Estimates for ideal, clean interfaces

Compound; Theory; Remark; Result
Cmcm CrB(111) on P6/mmm FeSn(10-10); ML-estimated r²SCAN+rVV10; -; work of interfacial separation 2.78 J m⁻²
Ti2N(210) [P4_2/mnm] deposited on RuAl2(111) [Fddd]; ML-estimated r²SCAN+rVV10; this method failed a lab check: work of separation; work of interfacial separation 3.14 J m⁻²
Mo3Si(111) [Pm-3n] deposited on TiSi2(010) [Cmcm]; ML-estimated r²SCAN+rVV10; -; work of interfacial separation 4.43 J m⁻²
LiGa(111) [Fd-3m] deposited on Ru7B3(0001) [P6_3mc]; ML-estimated r²SCAN+rVV10; -; work of interfacial separation 3.29 J m⁻²
FePt(001) [P4/mmm] deposited on NiSi2(110) [Fm-3m]; ML-estimated r²SCAN+rVV10; -; work of interfacial separation 4.02 J m⁻²
Fm-3m Cs2TeBr6(100) on I-4 Cu2ZnSnS4(100); ML-estimated r²SCAN+rVV10; -; work of interfacial separation 0.17 J m⁻²
Pd(100) [Fm-3m] deposited on AgLaOS(102) [P4/nmm]; ML-estimated r²SCAN+rVV10; this method failed a lab check: work of separation; work of interfacial separation 1.86 J m⁻²
MoO2(101) [P4_2/mnm] deposited on Nb2GaC(0001) [P6_3/mmc]; ML-estimated r²SCAN+rVV10; -; work of interfacial separation 4.08 J m⁻²
PtSn2(111) [Fm-3m] deposited on BaO(100) [Fm-3m]; ML-estimated r²SCAN+rVV10; this method failed a lab check: work of separation; work of interfacial separation 0.79 J m⁻²
Ru(10-10) [P6_3/mmc] deposited on MgB2(10-11) [P6/mmm]; ML-estimated r²SCAN+rVV10; -; work of interfacial separation 4.12 J m⁻²
Ti6O(10-10) [P-31c] deposited on Li2ZrF6(10-10) [P-31m]; ML-estimated r²SCAN+rVV10; this method failed a lab check: work of separation; work of interfacial separation 1.25 J m⁻²
La(111)/Mg-terminated MgB2(0001) interface; ML-estimated r²SCAN+rVV10; this method has passed no lab check, and failed one on pairs that react; work of separation (WoS) 1.8 J m⁻²
Mn5Ge3(10-10) [P6_3/mcm] deposited on Pd2Ge(10-10) [P-62m]; ML-estimated r²SCAN+rVV10; -; work of interfacial separation 2.64 J m⁻²
Ti3InN(111) [Pm-3m] deposited on CsF(100) [Fm-3m]; ML-estimated r²SCAN+rVV10; this method failed a lab check: work of separation; work of interfacial separation 0.36 J m⁻²
Fd-3m LaRh2(110) on I4/mmm Ba3In2O6(001); ML-estimated r²SCAN+rVV10; this method failed a lab check: work of separation; work of interfacial separation 1.41 J m⁻²
CaO(100) [Fm-3m] deposited on Ba2BiSbO6(11-20) [R-3]; ML-estimated r²SCAN+rVV10; -; work of interfacial separation 0.82 J m⁻²
Pb(111)/rutile-type SiO2(110) interface; ML-estimated r²SCAN+rVV10; this method failed a lab check: a work of adhesion's change between two substrates; work of separation (WoS) 0.5 J m⁻²
Fm-3m K2S(110) on Fd-3m C(110); ML-estimated r²SCAN+rVV10; -; work of interfacial separation 0.81 J m⁻²
YSi2(10-11) [P6/mmm] deposited on LaCu2(0001) [P6/mmm]; ML-estimated r²SCAN+rVV10; -; work of interfacial separation 2.41 J m⁻²
Ni2Si(001) [Pnma] deposited on CdAs2O6(10-10) [P-31m]; ML-estimated r²SCAN+rVV10; this method failed a lab check: work of separation; work of interfacial separation 3.08 J m⁻²
Sn(101) [I4_1/amd] deposited on NiS(11-20) [R3m]; ML-estimated r²SCAN+rVV10; -; work of interfacial separation 1.15 J m⁻²
NdCd(110) [Pm-3m] deposited on NdSe(100) [Fm-3m]; ML-estimated r²SCAN+rVV10; -; work of interfacial separation 1.29 J m⁻²
CuPd(110) on LaGaO3(100) (orthorhombic perovskite structure); ML-estimated r²SCAN+rVV10; this method failed a lab check: a work of adhesion's change between two substrates; work of separation (WoS) 1.45 J m⁻²
I-42m Cu2ZnGeS4(110) on Pnma CaSnO3(010); ML-estimated r²SCAN+rVV10; -; work of interfacial separation 0.74 J m⁻²